Values estimated by a neural network for materials that may not exist (not simulated directly):

According to ML-DFT (r2SCAN), a film of W3Ti on a-SiO2 (remark: a learned potential made the glass; this method failed a lab check) has an effective work function (EWF) of 3.97 eV.
According to ML-hybrid DFT (HSE06), Ca2BiAlO6 in P21/c has an electronic contribution to the dielectric constant of 4.13.
At the ML-DFT (r2SCAN) level, La2Hf2O7 in P-3m1 shows an electron effective mass of 1.48 m_0.
At the ML-r²SCAN+rVV10 level, a film of I4/mmm TiAl3 (112) on F-43m BeS (100) (remark: this method failed a lab check) shows a W_sep of 1.27 J/m².